Estimates, from a fitted model

Columns: ML-estimated highest optical phonon frequency [THz]; ML-estimated Debye temperature [K]; ML-estimated room-temperature thermal conductivity [W m⁻¹ K⁻¹]; ML-estimated volume per atom [Å³]
P6 Pt4 Sr1 | 13.8 351 6.3 17.09
F2 | 33.2 157 2.3 15.15
ErFeTe3 (Pnma) | 6.11 186 1.0 26.4
Na3 O8 Ta1 | 26.4 342 1.7 12.43
SiNi2S4 | 16.0 388 3.1 16.51
CeSbO4 | 22.2 409 4.2 13.89
Ge3 Na1 O9 Ta1 | 29.8 383 2.3 14.08
Ca2MgMoO6 | 24.1 565 3.3 11.52
Cs2Cr2Pt (P-3m1) | 8.41 120 2.1 35.3
Cu1 Mg1 O4 Si1 | 29.1 614 4.2 10.50
Cd6 Ni1 Te2 | 5.21 168 15 23.9
Ca1 Nb2 O9 Sr3 | 24.7 464 2.1 13.88
TbY2BrO4 | 18.8 355 3.4 16.83
YAs3(AlO3)4 | 27.7 471 2.8 12.95
Ce2 Mo3 O16 P1 Y1 | 32.3 379 2.0 14.05
Ba3Sr3Sb4F6 | 8.55 226 7.3 25.2
Hf2BeSn2Hg3Te12 | 10.7 150 0.48 31.4
monoclinic Pt1 Sn1 Te1 (C2/c) | 5.58 256 3.9 22.8
monoclinic As4 Ni4 O15 Tl2 (C2/c) | 27.4 353 3.0 13.19
Cd1 I4 K2 | 4.72 109 0.49 42.5
KTa(SiO3)3 | 34.8 476 2.5 14.25
Ag1 B3 O5 | 48.6 428 3.5 10.40
B1 Br1 Ho1 N3 Zn2 | 43.2 329 3.6 15.18
Ge2 Mn3 Te6 | 8.08 156 1.6 27.6
Ag2P3S9 | 18.5 196 1.2 21.9
I4 K2 Mn1 | 5.01 120 0.77 42.0
Yb0.4Ho0.6C6 | 50.9 490 25 10.23
F7 Fe2 Rb3 | 13.1 316 1.7 16.20
Ba2HgWO6 | 25.1 268 1.6 15.05
Sn2.25Ge0.75As2 | 5.99 229 13 24.9
GeFe4Si4H12O22 | 76.9 549 3.7 9.49
Fe2.41Ti0.035Al0.315O4 | 21.9 586 7.4 10.25